Machine-learning estimates (not simulated directly).

With ML-r²SCAN+rVV10, we obtain for SrMnTe2 in Pnma, orthorhombic an E_form of -1.3 eV atom⁻¹. With ML-r²SCAN+rVV10 with HSE06 band edges, we obtain for the rock-salt LiF(100)/cubic BaZrO3(110) heterointerface a VBM of the film relative to the substrate of -3.0 eV. With ML-r²SCAN with hybrid band edges, we obtain for an amorphous GeTiO4 gate dielectric on GaN (remark: a learned potential made the glass; this method failed a lab check) an electron injection barrier of 1.2 eV. With ML-HSE, we obtain for VHTe2 in R3m an estimated band-gap energy of 1.3 eV. With ML-r²SCAN, we obtain for Hf2CuSnMoPt in Fm-3m, cubic a ρ(300 K) of 64 micro-ohm cm. Calculations on a La24HfTi11O60(001) slab in Pm, monoclinic with ML-r²SCAN yield an E_vac − E_VBM of 5.2 eV. With ML-r²SCAN with HSE06 band edges, we obtain for the H interstitial in PTO in I4/m, tetragonal (in the growth regime where the defect forms most readily) (remark: further charges may be stable) a defect formation energy E^f for a mid-gap Fermi level of 0.3 eV. Calculations on a dilute Y solute in Ga in R-3m with ML-r²SCAN+rVV10 yield a ΔH_sol (elemental solute reference) of -0.8 eV. Calculations on amorphous SiO2/HfO2 with an oxide layer of 50% Pb and 50% Zr with ML-r²SCAN (remark: a learned potential made the glass; this method failed a lab check; the HfO2 is largely crystalline) yield a ΔVt of -0.53 V. With ML-r²SCAN+rVV10 with HSE06 band edges, we obtain for F-43m CuI(110) on P63/mmc WSe2(0001), fit 2 a VBM of the film relative to the substrate of -0.4 eV. Calculations on amorphous Ni62Al29B9 with ML-r²SCAN (remark: a learned potential made the glass) yield an energy of formation of -0.3 eV atom⁻¹. With ML-r²SCAN+rVV10, we obtain for In3AsO6 in R-3 an E_form of -1.6 eV atom⁻¹. Calculations on the In0.1875Al0.75Ga0.0625N/AlxGa1−xN (x = 0.875) heterojunction, strained to Al0.1875Ga0.8125N (10−10) with ML-HSE06 + SOC (remark: this method failed a lab check) yield a VBM of the first layer relative to the second layer of 0.3 eV. Calculations on Sr3Cd on amorphous ZrO2 with ML-r²SCAN (remark: a learned potential made the glass; this method failed a lab check) yield a Φm,eff of 3.5 eV. With ML-r²SCAN+rVV10 with HSE06 band edges, we obtain for monolayer WSe2 on Fe(100) (remark: this method failed a lab check) an n-type Schottky barrier height of 0.5 eV. With ML-r²SCAN, we obtain for ScH2/GaP(110) an areal energy density of the interface of 0.2 J/m2. With ML-r²SCAN+rVV10, we obtain for GaFrBr4 in Pnna, orthorhombic (remark: without LO-TO splitting) a highest phonon wavenumber at q = 0 (without LO–TO splitting) of 274 1/cm. With ML-HSEsol, we obtain for MgZn2PN in R3, rhombohedral an ε_inf of 8. With ML-r²SCAN+rVV10, we obtain for Li2MgAs2 in C2/m, monoclinic an intraband plasma frequency of 1.4 eV. With ML-r²SCAN+rVV10 with HSE06 band edges, we obtain for monolayer WSSe (S side down) on Ir(111) (remark: this method failed a lab check) an n-type Schottky barrier height of 0.8 eV. With ML-r²SCAN, we obtain for Co79Si4B17 amorphous alloy (at.%) (remark: a learned potential made the glass) a density of 8.3 g/cm^3. With ML-r²SCAN+rVV10, we obtain for CuAu3Ga3AlS8 in P2, monoclinic an isotopically pure average lattice thermal conductivity at 300 K (r2SCAN, BTE) of 1.5 W/m-K. With ML-r²SCAN+rVV10, we obtain for amorphous Al53Si34Te7Y6 oxide (remark: a learned potential made the glass) an energy of formation of -3.0 eV atom⁻¹. With an ML model of a dielectric-dependent hybrid + SOC, we obtain for YScO3/K0.5Na0.5Ta0.5Nb0.5O3 on PbZrO3(001) (remark: this method failed a lab check) a CBM of the second layer relative to the first layer of -2.8 eV. Calculations on BaScAgS3 in Cmcm, orthorhombic with ML-r²SCAN yield a shear modulus of 30 GPa. With ML-r²SCAN+U, we obtain for dipotassium molybdate in Fd-3m, cubic (remark: without LO-TO splitting) a highest phonon wavenumber at q = 0 (without LO–TO splitting) of 923 1/cm. With ML-r²SCAN+rVV10, we obtain for amorphous Si92B8 oxynitride with 24% N (remark: a learned potential made the glass) a Young's modulus E of 97 GPa. Calculations on lanthanum rhodate in Pnma, orthorhombic with ML-HSE yield an E_form of -2.3 eV atom⁻¹. Calculations on Rb2NaZn2H5C4O14 in P2_1/c, monoclinic with ML-r²SCAN+rVV10 yield a hole effective mass mh* of 12 m₀. With ML-r²SCAN with HSE06 band edges, we obtain for a C substitutional on P in chalcopyrite MgSnP2 (remark: further charges may be stable) a (+/0) CTL above the VBM of 0.1 eV. Calculations on the (010) surface of K2CdTiS4 in Pmn21 with ML-r²SCAN+rVV10 yield an E_vac − E_VBM of 4.9 eV. With ML-r²SCAN, we obtain for a crystalline W3ZrC4 gate on amorphous SiO2 (remark: a learned potential made the glass) a work of adhesion Wad for rigid separation of 0.9 J/m2.